Machine-learning estimates for real and hypothetical materials (not calculations)

We ran ML-r²SCAN+rVV10 on InZr2Te (space group P4/mmm) and found that its shear modulus G is 44.8 GPa.

We ran ML-HSE06 on K2SrCdBiSb (space group Pmc21) and found that its shear modulus G is 14.5 GPa.

When Cu6ZnMn (space group P-6m2) is calculated with ML-r2SCAN, the shear modulus G is 51 GPa.

When BaLa2MnSe5 (space group I4/mcm) is calculated with ML-r²SCAN+rVV10, the shear modulus G is 27.9 GPa.

When Nb5Al9Zn3Fe15 (space group C2/m) is calculated with ML-r2SCAN, the shear modulus G is 85 GPa.

When Bi20Se3 (space group R-3m) is calculated with ML-r2SCAN, the shear modulus G is 14.9 GPa.

We ran ML-r2SCAN on As3V (space group Pm-3n) and found that its shear modulus G is 68 GPa.

When SmRu2Pb (space group Fm-3m) is calculated with ML-r2SCAN, the shear modulus G is 52 GPa.